Machine-learning estimates for possibly hypothetical materials (not simulated directly):

When TiCu on AlGaSb2(001) is calculated with ML-r²SCAN, the specific interfacial energy is 0.2 J/m2.

When the AlGaN2(10-10)–Eu interface is calculated with ML-r²SCAN, the specific interfacial energy is -0.1 J/m2.

When the diamond(110)–Ti2AlN interface is calculated with ML-r²SCAN, the specific interfacial energy is 1.7 J/m2.

We ran ML-r²SCAN on Lu on Si(001) and found that its specific interfacial energy is -1.8 J/m2.

We ran ML-r²SCAN on the Ge(111)–Nb3Au interface and found that its specific interfacial energy is 0.4 J/m2.

When the ZnSe(001)–HfN interface is calculated with ML-r²SCAN, the specific interfacial energy is 0.6 J/m2.

We ran ML-r²SCAN on the c-BN(001)–Pt5Ga3 interface and found that its specific interfacial energy is 4.1 J/m2.

When Y3Au2 on 6H-SiC(000-1) is calculated with ML-r²SCAN, the specific interfacial energy is 1.3 J/m2.

When Hf5Ga3 on GaN(0001) is calculated with ML-r²SCAN, the specific interfacial energy is -0.2 J/m2.

We ran ML-r²SCAN on Ru on c-BN(001) and found that its specific interfacial energy is 4.9 J/m2.

We ran ML-r²SCAN on the Ge(100)–Pd interface and found that its specific interfacial energy is -2.5 J/m2.

We ran ML-r²SCAN on the SiGe(110)–YB2 interface and found that its specific interfacial energy is 0.8 J/m2.